Estimates, from a fitted model

Columns: ML-estimated elastic modulus E [gigapascals]; ML-estimated melting point [K]
Ta0.33Fe0.4455Ga0.0045Al0.22: 280 1839
SnZr2.7Ti0.3Ge2: 190 1905
Sr(HO)2: 48 1016
MnFe4CoSn3: 130 1223
La0.1Nb0.9C: 420 3030
V6As5: 180 1700
Ti0.97Sn0.03: 120 1793
La0.6Ce0.4Co2P2: 210 1683